compound  symmetry  method  remark  predicted bandgap [eV]
Ti2SiN4  Pnma  ML-DD-RSH-CAM with spin-orbit coupling  -  1.69
KBiTe₂ (potassium bismuth telluride)  Fd-3m, no. 227  ML-DFT-HSE06  -  1.81
Bi4MnTe7  C2/m  ML-DFT-HSE06  -  1.04
Zn₂MgGeS₄  I-42m, no. 121  ML-DFT-HSE06  -  2.08
C₈H₅CoAgO₅  C2/c, no. 15  ML-DFT-HSE06  -  3.51
ZnPdIr₂O₆ (zinc palladium iridium oxide)  R3, no. 146  ML-DFT-HSE06  -  0.74
Ba2Lu2Se5  Cmc21  ML-GW (G0W0@HSE06)  -  2.95
Ni₇Cu₂ intermetallic  P-31m, no. 162  ML-DFT-HSE06  -  0.00
BaSmCuS3  Cmcm  ML-GW (G0W0@r2SCAN)  4f levels left out  2.12
Pb4MgSeS4  P3m1  ML-DFT-HSE06  -  1.34
W₅Se₅S₃O₂  P-6m2, no. 187  ML-HSEsol  -  1.08
Sc₂WRhAs₂ (scandium tungsten rhodium arsenide)  Pm, no. 6  ML-DFT-HSE06  -  0.00
FrCsRh₂F₈ (francium cesium rhodium fluoride)  P2₁/m, no. 11  ML-DFT-HSE06  -  3.26
BaSrNbMoO₆  F-43m, no. 216  ML-DFT-HSE06  -  0.98
Tl2Ag10P2Se12O3  Immm  ML-DFT-HSE06  -  0.84
Ga₂Se₂S  R-3m, no. 166  ML-DFT-HSE06  -  0.83
WSb₂O₆  Pc, no. 7  ML-DFT-HSE06  -  2.77
CsAgHfSSe₂  Cmcm, no. 63  ML-DFT-HSE06  -  1.43
Cs₄AmO₅ (cesium americium oxide)  I4, no. 79  ML-DFT-HSE06  -  2.41
CoPtCl₄ (cobalt platinum chloride)  Pbam, no. 55  ML-DFT-HSE06  -  2.83
Be₂SnGeP₄  P-4m2, no. 115  ML-DFT-HSE06  -  0.95
BeAg2SnPo4  C2/c  ML-GW (G0W0@HSE06)  -  0.33
CuPSe₂  R3m, no. 160  ML-DFT-HSE06  -  0.39
SrSn2O3  P21/c  ML-DFT-HSE06  -  2.26
Zn₄TeSe₃  R3m, no. 160  ML-DD-r2SCANH with spin-orbit coupling  -  1.58
NaTlCl4  I4mm  ML-DFT-HSE06  -  3.18
Na9CoSi6O18  R-3  ML-DFT-HSE06  -  4.64
Rb₄LiSn₈TeI₃Cl₁₆  P1, no. 1  ML-HSEsol  -  2.90
AgZn2GaTe4  R-3  ML-DFT-HSE06  -  1.59
C₅H₇ClN₂NiCs₄  Pna2₁, no. 33  ML-DFT-HSE06  -  3.98
RbGe3As3  Pmn21  an ML model of an optimally tuned hybrid with spin-orbit coupling  -  1.52
Sr3CeSn2O9  P-3m1  ML-DFT-HSE06  -  3.98